Surrogate-model predictions (not calculations).

NaLiCeS$_{3}$ (space group P2$_{1}$/m, #11), migration of the sulfur interstitial, path: the easiest; ML-HSE06 on a learned potential's paths; migration barrier 0.71 eV